LaPdSb2 (space group P4/nmm), Pd/Sb site exchange, charge: 0
functional: ML-r2SCAN+rVV10
swap energy ΔE_swap for two nearby atoms: 1.96 eV

ScSi2 (space group P-3m1), Si and Sc on each other's sites, charge: 0
functional: ML-r²SCAN
swap energy ΔE_swap for two nearby atoms: 2.79 eV